Machine-learned estimates follow: all values approximate what the named method would give, and none is a calculation or measurement. Some random noise has been added.

If you need the work of separation (relaxed, with the impurity staying on whichever surface gives the lower energy) for Zn(0001) on ζ-Fe2N-type W2C(101) with F at 8.2 atoms per nm² trapped beneath the film (remark: not checked against measurements), ML-estimated r2SCAN gives 0.69 J/m².
With exchange and correlation described by ML-estimated r2SCAN, the separation energy per unit area (after relaxation, impurity kept on the side that minimizes the energy) for In(101) on sinoite-type Si2N2O(010) with C at 3.5 atoms per nm² trapped beneath the film (remark: not checked against measurements) is 1.3 J/m2.
The predicted impurity-modified work of separation for the Nb(110)/HfO2(-111) (baddeleyite structure) interface after the addition of B at a dose of 3.4e14 cm^-2 (remark: not checked against measurements), using ML-estimated r2SCAN, is 1.33 J/m2.
We report the ML-estimated r2SCAN relaxed separation energy per unit area for a film of La(001) on B-ended aluminium diboride-type TiB2(0001) with B at an areal density of 5.3 nm^-2 at the interface (remark: not checked against measurements) as 3.3 J/m2.
The value we adopt for the ML-estimated r2SCAN+rVV10 work of adhesion (energy per area to part the interface into relaxed surfaces, leaving the impurity where the energy is lower) of the Sn(100)/Hf-ended SrHfO3(101) (orthorhombic perovskite structure) interface with 1.5e14 O atoms per square centimetre (remark: this method failed a lab check: a work of adhesion's change between two substrates) is 1.07 J/m².
The ML-estimated r2SCAN value of the relaxed separation work for the Pd(111)/rock salt-type CaO(110) interface with 1/2 ML of Ti (remark: not checked against measurements) is 2.1 J/m2.
For a film of Al(001) on HfSi2(111) (C49 structure) with an amount of N equivalent to 0.30 ML at the interface (remark: this method has passed no lab check, and failed one on pairs that react), ML-estimated r2SCAN+rVV10 gives the relaxed separation work as 1.8 J/m2.
For Mo2C(111) (ζ-Fe2N structure) coated with Bi(0001), with a sheet density of 5.4e14 C atoms per cm² at the boundary (remark: this method has passed no lab check, and failed one on pairs that react), ML-estimated r2SCAN+rVV10 gives the relaxed work of separation (cost per unit area of detaching the film, with the impurity on the more favourable face) as 1.01 J/m2.
Applied to the Ti(0001)/YF3(001) (β-YF3 structure) interface with 1.0e15 atoms/cm² of H (remark: not checked against measurements), ML-estimated r2SCAN gives the relaxed work of separation as about 1.04 J/m2.
Applied to TiN(110) (rock salt structure) covered first with 7.9 atoms/nm² of S and then with Mo(110) (remark: not checked against measurements), ML-estimated r2SCAN gives the relaxed work of separation (cost per unit area of detaching the film, with the impurity on the more favourable face) as 1.32 J/m².
For the relaxed work of separation for the Ti(0001)/ZnF2(100) (rutile structure) interface after the addition of 2.7e14 F atoms per square centimetre (remark: not checked against measurements), the ML-estimated r2SCAN value is 2.48 J/m2.
For the work of separation (relaxed separated slabs minus the joined interface, per unit area, with the impurity on its preferred side) of a layer of Al(111) on a substrate of TaB(101) (CrB structure) with H at a dose of 9.3e14 cm^-2 sandwiched between them (remark: not checked against measurements), ML-estimated r2SCAN yields 1.5 J/m2.
Based on ML-estimated r2SCAN, the impurity-modified work of separation for Cu(111) bonded to anti-CdI2-type Ta2C(01-12) with 4.4 B atoms per square nanometre in between (remark: not checked against measurements) is estimated at about 3.4 J/m².
Result for the Sn(100)-on-rock salt-type BaO(001) interface carrying Si at an areal density of 10.9 nm^-2 (remark: not checked against measurements), ML-estimated r2SCAN level, relaxed work of separation: 0.9 J/m².
The work of separation after relaxation that ML-estimated r2SCAN assigns to the Na(110)/B-ended aluminium diboride-type ZrB2(0001) junction incorporating 1.2e15 atoms/cm² of Al (remark: not checked against measurements) is 1.17 J/m2.
